ML estimates for known or invented materials (not simulated directly)

ErAs in contact with GaSb(110) was studied in ML-r2SCAN, where its areal energy density of the interface equals 0.68 J/m².
a (102)-oriented InMg$_{2}$AgSe$_{4}$ surface (I$\bar{4}$2m) was studied in ML-r2SCAN+rVV10, where its E$_{vac}$ − E$_{VBM}$ equals 5.88 eV.